# Estimates from a network trained on simulations for known or invented materials

* sodium hydride (100)/cubic gallium nitride (100): ML-r2SCAN+rVV10 with HSE06 band edges valence offset (film less substrate) -1.86 eV
* V2OF7 (Pc): ML-r2SCAN+U formation energy -2.83 eV per atom